A machine-learned model estimated all of the following values to approximate the stated functional; they are not calculations or measurements. Some random noise has been added.

The entry for the a-Ca$_{0.8}$Ge$_{0.2}$O$_{1.2}$/SiGe(001) interface with N on the Si sublattice (remark: an idealized interface; a learned potential made the glass) records the surrogate DFT (r2SCAN) segregation energy (negative when the best interface site is more stable than a site inside the semiconductor) as -1.9 eV.
Q: What is the surrogate hybrid DFT (HSE06) association energy (energy cost of separating the pair) for neutral defects for the fluorine-tin pair (F(S)–Sn(W)) in 2H-tungsten(IV) sulfide (P63/mmc, hexagonal)? A: 1.93 eV.
Evaluating the dopant segregation energy (best interface site relative to the semiconductor interior, negative if the interface is preferred) for B on a host lattice site at the NbPt$_{2}$ (relaxed from COD 1523673)/Si(111) interface (remark: an idealized interface) with surrogate DFT (r2SCAN) gives -0.4 eV.
What does surrogate hybrid DFT (HSE06) give for the E_bind (> 0 is attractive) for neutral pair from neutral constituents of the P-N pair (PZn–NO) in ZnO? 3.3 eV.
This section concerns Ni on Ge's site next to interstitial W in diamond-cubic Ge (Fd-3m), whose binding energy E_b (neutral defects, isolated defects minus complex) in surrogate hybrid DFT (HSE06) is 2.2 eV.
As for the Ru_i defect at the interface of Nb$_{2}$Se on Si(001) (remark: an idealized interface), the interface segregation energy (referenced to the dopant inside the semiconductor, negative if the best interface site attracts it) with surrogate DFT (r2SCAN) comes out at -0.5 eV.
With exchange and correlation described by surrogate DFT (r2SCAN), the work of separation (relaxed, with the impurity staying on whichever surface gives the lower energy) for the Mg(0001)/TiC(001) interface with 2.9e14 atoms/cm² of Al (remark: not checked against measurements) is 2.0 J/m2.
If surrogate DFT (r2SCAN) is used for P at a site normally held by Si at an interface site in the V$_{3}$Sn (relaxed from COD 1540204)/Si(110) stack (remark: an idealized interface), the resulting segregation energy (final minus initial energy as the dopant leaves the semiconductor interior for the best interface site) is -1.2 eV.
Using surrogate DFT (r2SCAN), we find that the work of separation (relaxed separated slabs minus the joined interface, per unit area, with the impurity on its preferred side) for Mo(110) in contact with TiO2-terminated SrTiO$_{3}$(001) across an interface containing 8.2e14 O atoms per square centimetre (remark: not checked against measurements) is 0.8 J/m2.
